Estimated by a model fitted to DFT

According to ML-predicted r²SCAN+rVV10, hexagonal Co (10-10) deposited on KErTe2 (11-20) (remark: this method failed a lab check: work of separation) has a work of separation of 1.45 J/m². According to ML-predicted r²SCAN+rVV10, Sr2NI (0001) deposited on BaZrO3 (100) has a work of separation of 0.25 J/m².